Estimates only: a machine-learned model predicted what each named method would give, and no value below is a calculation or measurement. Some random noise has been added.

This section concerns the YPt3 (relaxed from COD 1537937)/Ge (111) heterointerface hosting the Be_Ge substitutional defect (remark: an idealized interface), whose interfacial dopant segregation energy in ML-estimated DFT-r2SCAN is -0.72 eV.
According to ML-estimated DFT-r2SCAN, the segregation energy (negative when the best interface site is more stable than a site inside the semiconductor) for Pt on Ge (110) with one Co atom in an interstitial position at the interface (remark: an idealized interface) equals about -2.3 eV.
System: an interstitial Na atom at the Nb5Si3 (relaxed from COD 1528784)/Ge (001) interface (remark: an idealized interface); functional: ML-estimated DFT-r2SCAN; minimum segregation energy (interface minus semiconductor interior, at the most favourable site): -1.13 eV.
For a substitutional N atom at the interface of V3Pd on Si (110) (remark: an idealized interface), the ML-estimated DFT-r2SCAN best-site segregation energy (interface minus semiconductor interior) is about -2.4 eV.
Next is ZrW2 on Si (111) with Al on the Si sublattice at the interface (remark: an idealized interface), where ML-estimated DFT-r2SCAN puts the segregation energy (final minus initial energy as the dopant leaves the semiconductor interior for the best interface site) at -0.87 eV.
Applied to the Hf0.7Ga0.3O1.85/SiGe3 (001) interface with interstitial F (remark: an idealized interface; a learned potential made the glass), ML-estimated DFT-r2SCAN gives the dopant segregation energy as about -1.0 eV.
Entry for an interstitial B atom at the Zr0.7La0.3O1.85/Si (001) interface (remark: an idealized interface; a learned potential made the glass): ML-estimated DFT-r2SCAN segregation energy (energy change on moving the dopant from inside the semiconductor to its most stable interface site) = -2.1 eV.
The predicted dopant segregation energy (positive if the dopant prefers the semiconductor interior to every interface site) for the Pt2Si (ThH2 type)/Si (111) heterointerface hosting substitutional Mg (remark: an idealized interface), using ML-estimated DFT-r2SCAN, is -2.00 eV.
